- melt-quenched amorphous SiO₂–MgO–Ta₂O₅ (75.8 mol% SiO₂, 18.9 mol% MgO, 5.3 mol% Ta₂O₅): ML-HSE (remark: a learned potential made the glass) estimated gap with tail states 5.19 eV
- melt-quenched amorphous SrO–SiO₂–Al₂O₃ (61.1 mol% SrO, 35.2 mol% SiO₂, 3.6 mol% Al₂O₃): ML-r²SCAN (remark: a learned potential made the glass) estimated gap with tail states 3.97 eV
- melt-quenched amorphous SiO₂–Y₂O₃–MgO (62.7 mol% SiO₂, 18.3 mol% Y₂O₃, 18.9 mol% MgO): ML-r²SCAN (remark: a learned potential made the glass) estimated gap with tail states 4.61 eV
- melt-quenched amorphous MgO–Al₂O₃–La₂O₃ (57.1 mol% MgO, 23.6 mol% Al₂O₃, 19.3 mol% La₂O₃): ML-r²SCAN (remark: a learned potential made the glass) estimated gap with tail states 3.85 eV
- melt-quenched amorphous Te₈₃Sb₁₀Ge₇: ML-HSE (remark: a learned potential made the glass) estimated gap without tail states 1.13 eV
- melt-quenched amorphous SiO₂–SrO–Y₂O₃ (46.7 mol% SiO₂, 42.2 mol% SrO, 11.1 mol% Y₂O₃): ML-HSE (remark: a learned potential made the glass) estimated gap with tail states 5.30 eV
- melt-quenched amorphous S₄₇Ga₂₈Se₂₅: ML-HSE (remark: a learned potential made the glass) estimated gap without tail states 2.31 eV
- amorphous Si82Ti18 oxynitride with 23% N: ML-HSE (remark: a learned potential made the glass) estimated gap with tail states 3.22 eV
- melt-quenched amorphous S₇₈Ga₂₂: ML-r2SCAN+D3 (remark: a learned potential made the glass) estimated gap without tail states 1.66 eV
- amorphous As30Ge17Sb6Se47: ML-r2SCAN+D3 (remark: a learned potential made the glass) estimated gap without tail states 1.52 eV
- melt-quenched amorphous La₂O₃–Al₂O₃–SiO₂–MgO (38.4 mol% La₂O₃, 21.6 mol% Al₂O₃, 22.4 mol% SiO₂, 17.6 mol% MgO): ML-r²SCAN (remark: a learned potential made the glass) estimated gap with tail states 4.17 eV
- melt-quenched amorphous SiO₂–Ta₂O₅–Sc₂O₃ (73.4 mol% SiO₂, 25.3 mol% Ta₂O₅, 1.3 mol% Sc₂O₃): ML-r²SCAN (remark: a learned potential made the glass) estimated gap with tail states 4.02 eV